Estimated by a model fitted to DFT

| formula | functional | remark | work per unit area to separate the interface into two free surfaces [J/m^2] |
|---|---|---|---|
| film of rhombohedral LaAlO₃(101̄4) on Cr₂O₃(011̄2) | ML-predicted r2SCAN+rVV10 | - | 1.45 |
| I4/mcm Ta2Si(101) on P4/nmm PrSF(001) | ML-predicted r2SCAN+rVV10 | this method failed a lab check: work of separation | 1.66 |